## BL ReTe2
ML-r2SCAN+rVV10 results
remark: this method failed a lab check
work of separation: 0.338 J/m²

## BL PdTeSe
ML-r2SCAN+rVV10 results
remark: this method failed a lab check
work of separation: 0.597 J/m²

## bilayer Ta2PtS7
ML-r2SCAN+rVV10 results
remark: this method failed a lab check
work of separation: 0.319 J/m²

## BL Cu2WS4
ML-r2SCAN+rVV10 results
remark: this method failed a lab check
work of separation: 0.274 J/m²

## BL HfNF
ML-r2SCAN+rVV10 results
remark: this method failed a lab check
work of separation: 0.400 J/m²

## BL ScOBr
ML-r2SCAN+rVV10 results
remark: this method failed a lab check
work of separation: 0.213 J/m²

## bilayer Nb2CuSe4
ML-r2SCAN+rVV10 results
remark: this method failed a lab check
work of separation: 0.402 J/m²

## BL PdSeO3
ML-r2SCAN+rVV10 results
remark: this method failed a lab check
work of separation: 0.408 J/m²

## BL LiTa2S4
ML-r2SCAN+rVV10 results
remark: this method failed a lab check
work of separation: 0.395 J/m²

## BL AgInP2Se6
ML-r2SCAN+rVV10 results
remark: this method failed a lab check
work of separation: 0.266 J/m²

## BL CuC3NH4I
ML-r2SCAN+rVV10 results
remark: this method failed a lab check
work of separation: 0.224 J/m²

## BL TaGe2
ML-r2SCAN+rVV10 results
remark: this method failed a lab check
work of separation: 0.398 J/m²

## BL Ba(OH)2
ML-r2SCAN+rVV10 results
remark: this method failed a lab check
work of separation: 0.468 J/m²

## BL AlSiSe3
ML-r2SCAN+rVV10 results
remark: this method failed a lab check
work of separation: 0.246 J/m²

## BL LiNi2S4
ML-r2SCAN+rVV10 results
remark: this method failed a lab check
work of separation: 0.454 J/m²

## bilayer MgAl2Se4
ML-r2SCAN+rVV10 results
remark: this method failed a lab check
work of separation: 0.234 J/m²

## bilayer NbTe2Br2
ML-r2SCAN+rVV10 results
remark: this method failed a lab check
work of separation: 0.239 J/m²

## BL ThNCl
ML-r2SCAN+rVV10 results
remark: this method failed a lab check
work of separation: 0.422 J/m²

## BL SiTe2
ML-r2SCAN+rVV10 results
remark: this method failed a lab check
work of separation: 0.296 J/m²

## BL TiF4
ML-r2SCAN+rVV10 results
remark: this method failed a lab check
work of separation: 0.304 J/m²

## BL GeF4
ML-r2SCAN+rVV10 results
remark: this method failed a lab check
work of separation: 0.318 J/m²

## bilayer Bi2Se3
ML-r2SCAN+rVV10 results
remark: this method failed a lab check
work of separation: 0.287 J/m²

## BL LuBiTe3
ML-r2SCAN+rVV10 results
remark: this method failed a lab check
work of separation: 0.283 J/m²

## BL Mg(OH)2
ML-r2SCAN+rVV10 results
remark: this method failed a lab check
work of separation: 0.553 J/m²